A fitted model's guesses

P incorporated on the S sublattice in Tl2S11 in P-1, #2 was studied in ML-r2SCAN+rVV10, against HSE06's band edges, where its defect's deepest level, from the nearer band edge equals 0.91 eV. Within ML-DFT (r2SCAN), Co2Ga3YSr2Ge4 in P4/mmm, #123 is found to have a largest spin moment within a sphere of 1.04 μB.